Rough figures, taken from calculations and perturbed at random.

The approximate HSE06 + SOC (Ansatz) result for the change in electron Schottky barrier height of the P_Si defect coordinated to 3 Ti and 3 Si at site 4 in plane 2 of Si/a-Ti0.50Si0.50 junction sample 17 is -0.22 eV.
Approximate HSE06 + SOC puts the change in electron Schottky barrier height for B for Si in plane 1 (site 1, with 1 Ti and 4 Si as neighbours) at a contact of amorphous Ti0.50Si0.50 on Si, sample 4 at 0.11 eV.
For the change in electron Schottky barrier height for As for Ge in plane 2 (site 4, with 2 Ti, 2 Ge and 1 Si as neighbours) at a contact of amorphous Ti0.50(Si,Ge)0.50 on Si0.5Ge0.5, sample 10, the approximate r2SCAN (VASP, relaxed) value is about -0.31 eV.
The approximate HSE06 (VASP, unrelaxed, cutoff ev: 420, datasets: semicore, k points: 2) change in electron Schottky barrier height for a-Ti0.50(Si,Ge)0.50/Si0.5Ge0.5 contact sample no. 6 with P_Ge at film site no. 6 (5 Ti + 2 Si coordination) is about -0.23 eV.
The change in electron Schottky barrier height for the Si0.5Ge0.5/amorphous Ti0.50(Si,Ge)0.50 interface (sample 1) with As in place of Si at site 1 of layer 2 (neighboring atoms: 1 Ge and 3 Si), according to approximate r2SCAN (VASP, relaxed), is -0.31 eV.
Based on approximate HSE06 + SOC, the change in electron Schottky barrier height for Sn for Si in plane 3 (site 1, with 4 Si as neighbours) at a contact of amorphous Mo0.33Si0.67 on Si, sample 2 is estimated at 0.03 eV.
The table lists the approximate r2SCAN (Ansatz, unrelaxed) change in electron Schottky barrier height for B for Si in plane 1 (site 2, with 4 Zr and 3 Si as neighbours) at a contact of amorphous Zr0.50Si0.50 on Si, sample 4 as -0.1 eV.
Here the change in electron Schottky barrier height for the Sb dopant occupying void site 2, surrounded by 4 Zr and 5 Si atoms, in the film of amorphous-Zr0.50Si0.50-on-Si contact sample 2 is given by approximate r2SCAN (VASP, unrelaxed) as about -0.08 eV.
For the change in electron Schottky barrier height of Sn for Ge in the film (site 1, with 1 Ti and 4 Ge as neighbours) at a contact of amorphous Ti0.33(Si,Ge)0.67 on Si0.5Ge0.5, sample 2, approximate r2SCAN (VASP, unrelaxed, k points: 4, spin orbit: False) yields about -0.07 eV.
Going by approximate r2SCAN (VASP, relaxed), the change in electron Schottky barrier height for P for Si in plane 1 (site 1, with 2 Ge and 2 Si as neighbours) at a contact of amorphous Ti0.33(Si,Ge)0.67 on Si0.5Ge0.5, sample 2 should be about -0.2 eV.
For the change in electron Schottky barrier height for silicon contacted by amorphous Y0.33Si0.67 (sample 4) with Sn in place of Si at site 3 of plane 3 (4 neighboring Si atoms), the approximate r2SCAN (VASP, relaxed) value is about 0.00 eV.
According to approximate r2SCAN (VASP, relaxed), the change in electron Schottky barrier height for silicon contacted by amorphous Ti0.50Si0.50 (sample 2) with Ga in place of Si at site 1 of plane 5 (4 neighboring Si atoms) equals about 0.8 eV.
In approximate r2SCAN (Ansatz, on VASP's structure, k points: 4), the change in electron Schottky barrier height associated with the Si0.5Ge0.5/amorphous Ti0.50(Si,Ge)0.50 interface (sample 12) with P in place of Si at site 2 of layer 2 (neighboring atoms: 2 Ge and 2 Si) is about -0.60 eV.
Property: change in electron Schottky barrier height; system: the Si0.5Ge0.5/amorphous Ti0.50(Si,Ge)0.50 interface (sample 11) with P in place of Si at site 2 of layer 2 (neighboring atoms: 3 Ge and 1 Si); approximate r2SCAN (VASP, relaxed, force limit: 0.01) value: -0.75 eV.
